Machine-learning estimates for possibly hypothetical materials

With ML-r2SCAN, we obtain for a dilute Ti solute in Mn (I-43m) an impurity solution energy relative to its pure element of -0.53 eV.